ML estimates for real and hypothetical materials

- interface of β-Al0.5In0.5GaO3 with β-Ga2O3, pseudomorphic on β-Ga2O3(001): an ML model of a dielectric-dependent hybrid + spin-orbit coupling (remark: this method failed a lab check) VBO (β-Al0.5In0.5GaO3 relative to β-Ga2O3) 0.22 eV
- ScNi on BP(001): ML-r2SCAN interface energy per unit area 0.09 J/m2
- GdNbO4(110) with a Si(111) overlayer: ML-r2SCAN+rVV10 with HSE06 band edges (remark: 4f levels left out) VBO (Si relative to GdNbO4) 3.38 eV
- ScS2 in Cm, #8: ML-r2SCAN+rVV10 predicted E_g 1.06 eV